Output of a DFT surrogate for known or invented materials

ML-r2SCAN gives LuY(BO3)2 [P-1] a formation energy per atom of -3.35 eV per atom. ML-r2SCAN predicts that Li3GaP2 [C2/c] has a formation energy per atom of -0.69 eV per atom. ML-r2SCAN predicts that BaTiIrO6 [P312] has a formation energy per atom of -2.20 eV per atom. ML-r2SCAN gives Ti7Ge2N10 [P-3m1] a formation energy per atom of -1.42 eV per atom. ML-r2SCAN predicts that Pd11Sn2Se2 [Fd-3m] has a formation energy per atom of -0.33 eV per atom. ML-r²SCAN+rVV10 predicts that Mg2HgO3 [C2/m] has a formation energy per atom of -2.07 eV per atom. ML-r²SCAN+U+rVV10 predicts that FrPtMnI5 [C2/c] has a formation energy per atom of -0.74 eV per atom. ML-r2SCAN predicts that Li8ZrPaS8 [P2_1/c] has a formation energy per atom of -1.64 eV per atom.